Estimates for ideal, clean interfaces

IrSi(011)/Hf₃Si₂(100) / ML-predicted r2SCAN+rVV10 / work of separation per unit area: 3.79 J m-2
Ir(001)/BeO(10−10) (wurtzite structure) interface / ML-predicted r2SCAN+rVV10 (remark: this method failed a lab check: a work of adhesion's change between two substrates) / interface separation energy: 1.01 J m-2
Ta(110)/CaTiO₃(001) (orthorhombic perovskite structure) interface / ML-predicted r2SCAN+rVV10 (remark: this method failed a lab check: a work of adhesion's change between two substrates) / interface separation energy: 2.23 J m-2
MgAl₂O₄(100)/Ba₂NF(10-14) / ML-predicted r2SCAN+rVV10 / work of separation per unit area: 1.84 J m-2
Pt₂Si(112)/SrF₂(111) / ML-predicted r2SCAN+rVV10 (remark: this method failed a lab check: work of separation) / work of separation per unit area: 0.44 J m-2
LaPd₃(100)/CaWO₄(001) / ML-predicted r2SCAN+rVV10 (remark: this method failed a lab check: work of separation) / work of separation per unit area: 0.84 J m-2
TiO₂(101) [I4₁/amd]/KH(100) / ML-predicted r2SCAN+rVV10 / work of separation per unit area: 0.55 J m-2
In(101)/KBr(001) (rock salt structure) interface / ML-predicted r2SCAN+rVV10 (remark: this method failed a lab check: a work of adhesion's change between two substrates) / interface separation energy: 0.26 J m-2